Surrogate-model predictions for materials that may not exist (not simulated directly):

Bi7Sc10 [P-31m]
functional: ML-r2SCAN
plasma frequency ωp: 1.65 eV

Zn3Au2Cu2 [R-3m], (0001) slab
functional: ML-r2SCAN
γ_surf: 0.95 J m⁻²

Fm-3m HfN(100) on Fd-3m Ge(111)
functional: ML-r²SCAN+rVV10 with HSE06 band edges
remark: this method failed a lab check
barrier height ΦBn: 0.91 eV

Pnma Sr2Si(001) on Pnma Sr2Sn(100)
functional: ML-r²SCAN+rVV10 with HSE06 band edges
ΔEv (Sr2Si relative to Sr2Sn): -0.04 eV

amorphous Se0.61Ge0.17Si0.15As0.07
functional: ML-r²SCAN+D3
remark: a learned potential made the glass
formation energy per atom: -0.25 eV/atom

interface of β-Ga2O3 with β-Al0.25In0.5Ga1.25O3, strained to β-Al0.75In0.5Ga0.75O3 (010)
functional: an ML model of a dielectric-dependent hybrid + SOC
remark: this method failed a lab check
ΔEc (β-Al0.25In0.5Ga1.25O3 relative to β-Ga2O3): -0.20 eV

luzonite-type Ga3InAs4, sulfur-on-arsenic substitution, in the growth that favours it most
functional: ML-r²SCAN+rVV10 with HSE06 band edges
remark: further charges may be stable
defect formation energy at mid-gap: 0.36 eV

amorphous silicon yttrium aluminum oxynitride (Si0.54Y0.41Al0.05O1.4N0.247)
functional: ML-r²SCAN+rVV10
remark: a learned potential made the glass
formation energy per atom: -3.06 eV/atom

TaAg2RbTe4 [Ama2], (100) slab
functional: ML-r2SCAN
VBM depth below vacuum: 4.38 eV

Sn3Mg3Dy2 [Pmmm]
functional: ML-r2SCAN
bulk modulus: 60 GPa

TiS2/monolayer MoSe2 contact
functional: ML-r²SCAN+rVV10 with HSE06 band edges
remark: this method failed a lab check
barrier height ΦBn: 1.73 eV

InAu2ScSe4 [I222]
functional: ML-r²SCAN and r²SCAN+rVV10
static relative permittivity: 10.2

amorphous silicon calcium aluminum oxynitride (Si0.46Ca0.41Al0.13O0.762N0.508)
functional: ML-r²SCAN with HSE06's shift
remark: a learned potential made the glass; this method failed a lab check
predicted band gap energy by the Tauc method: 4.83 eV

stack of two TaTe4Br monolayers
functional: ML-r²SCAN+rVV10
remark: this method failed a lab check
separation energy per unit area: 0.300 J m⁻²

NbN(100)/monolayer MoSe2 contact
functional: ML-r²SCAN+rVV10 with HSE06 band edges
remark: this method failed a lab check
barrier height ΦBn: 0.33 eV

Pr4RuPt7 [R-3m]
functional: ML-r2SCAN
plasma frequency ωp: 2.73 eV